Calculated results with some random noise added

β-Si3N4 (P63/m), P on Si's site next to Si on N's site by approximate DFT-HSE06 (remark: P_Si–Si_N(-2) can rearrange into a lower defect; P_Si–Si_N can rearrange into a lower defect) => binding energy (positive if they attract) (P_Si(-1) + Si_N(-1) → P_Si–Si_N(-2)) 3.82 eV
zinc blende Si0.5Ge0.5 (F-43m), Sb_Si-O_i complex, modeled as an ordered alloy by approximate DFT-HSE06 => binding energy (positive if they attract) (between neutral defects) 0.08 eV
indium(III) phosphide, N_P-Si_In complex by approximate DFT-HSE06 => binding energy (positive if they attract) (Fermi level at the conduction band's bottom) 0.16 eV
c-indium sesquioxide, F_O-N_O complex by approximate DFT-HSE06 => binding energy (positive if they attract) (Fermi level at the conduction band's bottom) 0.73 eV